Machine-learning estimates, not calculations

According to ML-r2SCAN+rVV10, a tetragonal Hf5Te4(110)/hexagonal WN(0001) junction has a work of separation of 3.14 J/m².